crystal	space group	case	functional	remark	transition level above valence band (+1/0) [eV]
Pb2Gd2O7	Fd-3m	Li interstitial defect	ML-DD-RSH-CAM	further charges may be stable	3.14
AgAl3P2Te2	P-4m2	P vacancy	ML-r²SCAN with HSE06 band edges	further charges may be stable	0.52
Tl2ScNpSe4	P2/m	Fe incorporated on the Sc sublattice	ML-r²SCAN+rVV10 with HSE06 band edges	further charges may be stable	0.01
BaZnAsF	P4/nmm	H interstitial defect	ML-HSE06	further charges may be stable	1.01
Ba2VN3	Cmce	Co on Ba's site	ML-r²SCAN with HSE06 band edges	further charges may be stable	0.75
AgAlO2 (silver aluminum oxide)	R-3m	vanadium incorporated on the Ag sublattice	ML-HSE06	further charges may be stable	1.75
Cu2ZnSiTeSe3	Cm	Pm incorporated on the Cu sublattice	ML-HSE06	further charges may be stable; 4f levels left out	1.06
LiInS2 (lithium indium sulfide)	I-42d	S-on-In antisite	ML-HSE06	further charges may be stable	1.24
YZnPO	R-3m	Ni incorporated on the Y sublattice	ML-DD-RSH-CAM	further charges may be stable	0.01
Al6WCO10	P222_1	W-on-Al antisite	ML-r²SCAN with HSE06 band edges	further charges may be stable	2.75
palmierite-type barium orthovanadate	-	Pt incorporated on the Ba sublattice	ML-r²SCAN with HSE06 band edges	further charges may be stable	1.64
SO3	Pnma	O vacancy	ML-DD-RSH-CAM	further charges may be stable	3.18